Surrogate-model predictions

Im-3m Nb(110) on P4/nmm BaZrN2(001) / ML-estimated r²SCAN+rVV10 (remark: this method failed a lab check: work of separation) / work of separation 0.83 J/m2
rhombohedral B(01-12)/antifluorite Na2Te(110) / ML-estimated r²SCAN+rVV10 / work of separation 0.85 J/m2
L21 Co2FeGa(100)/cubic Ge(100) / ML-estimated r²SCAN+rVV10 (remark: this method failed a lab check: work of separation) / work of separation 3.61 J/m2
Pnma TlAgTe(001) on Fm-3m GeTe(111) / ML-estimated r²SCAN+rVV10 / work of separation 0.57 J/m2
Pm-3m MgAu(100) on Fm-3m BaSe(100) / ML-estimated r²SCAN+rVV10 (remark: this method failed a lab check: work of separation) / work of separation 0.78 J/m2
cubic CdS(110)/orthorhombic Sr3Sn2O7(100) / ML-estimated r²SCAN+rVV10 / work of separation 0.61 J/m2
L12 ScRh3(100)/zinc-blende BeTe(110) / ML-estimated r²SCAN+rVV10 (remark: this method failed a lab check: work of separation) / work of separation 2.74 J/m2
cubic SrMg(100)/fcc Cu(111) / ML-estimated r²SCAN+rVV10 / work of separation 2.13 J/m2
cubic TiNiSn(100)/hexagonal InN(11-20) / ML-estimated r²SCAN+rVV10 / work of separation 3.01 J/m2
P63/mmc ZrNi3(0001) on F-43m AgI(111)B / ML-estimated r²SCAN+rVV10 (remark: this method failed a lab check: work of separation) / work of separation 1.61 J/m2
tetragonal MnAl(201)/rhombohedral As(0001) / ML-estimated r²SCAN+rVV10 / work of separation 1.39 J/m2
P63/mmc Zr(10-10) on C2/c BiO2(100) / ML-estimated r²SCAN+rVV10 (remark: this method failed a lab check: work of separation) / work of separation 7.33 J/m2
Fm-3m HfN(100) on P-3m1 Hf2N2S(0001) / ML-estimated r²SCAN+rVV10 (remark: this method failed a lab check: work of separation) / work of separation 2.32 J/m2
hexagonal AlB2(10-11)/anti-bixbyite Mg3P2(110) / ML-estimated r²SCAN+rVV10 (remark: this method failed a lab check: work of separation) / work of separation 1.35 J/m2
cubic VN(100)/rhombohedral InSe(0001) / ML-estimated r²SCAN+rVV10 (remark: this method failed a lab check: work of separation) / work of separation 0.45 J/m2
L21 Co2MnSn(111)/cubic MgS(100) / ML-estimated r²SCAN+rVV10 (remark: this method failed a lab check: work of separation) / work of separation 1.45 J/m2
tetragonal TaO2(100)/orthorhombic Ag3AsS4(010) / ML-estimated r²SCAN+rVV10 (remark: this method failed a lab check: work of separation) / work of separation 0.98 J/m2
tetragonal CoPt(101)/cubic TaIr3(111) / ML-estimated r²SCAN+rVV10 / work of separation 4.97 J/m2
cubic CoSi(100)/CsCl-type SmRh(100) / ML-estimated r²SCAN+rVV10 / work of separation 3.89 J/m2
cubic BaZrO3(110)/orthorhombic SnS(100) / ML-estimated r²SCAN+rVV10 / work of separation 0.48 J/m2
cubic Yb(110)/fcc Rh(111) / ML-estimated r²SCAN+rVV10 / work of separation 3 J/m2
tetragonal YPO4(100)/cubic ZrO2(111) / ML-estimated r²SCAN+rVV10 / work of separation 1.5 J/m2
TaN(10-10) (P-62m)/fluorite-type PtIn2(111) / ML-estimated r²SCAN+rVV10 / work of separation 2.36 J/m2
I4/mmm Pt2Si(100) on R-3m Ca2AsI(10-14) / ML-estimated r²SCAN+rVV10 (remark: this method failed a lab check: work of separation) / work of separation 1.33 J/m2
tetragonal MoO2(001)/hexagonal Be(10-10) / ML-estimated r²SCAN+rVV10 / work of separation 2.25 J/m2
hexagonal Hf(0001)/hexagonal ZrNi3(10-11) / ML-estimated r²SCAN+rVV10 / work of separation 5.21 J/m2
tetragonal Sr2Nb5O9(001)/Pu2C3-type Y2C3(100) / ML-estimated r²SCAN+rVV10 / work of separation 1.9 J/m2
hexagonal BaAg5(0001)/tetragonal MnO2(101) / ML-estimated r²SCAN+rVV10 (remark: this method failed a lab check: work of separation) / work of separation 2.01 J/m2
hexagonal Hf2S(0001)/rhombohedral PdCoO2(0001) / ML-estimated r²SCAN+rVV10 / work of separation 6.19 J/m2
CsCl-type NdZn(100)/tetragonal TaP(001) / ML-estimated r²SCAN+rVV10 / work of separation 3.67 J/m2
cubic V3Sb(110)/hexagonal Re(0001) / ML-estimated r²SCAN+rVV10 / work of separation 5.6 J/m2
cubic Xe(111)/trigonal ZrS2(0001) / ML-estimated r²SCAN+rVV10 / work of separation 0.15 J/m2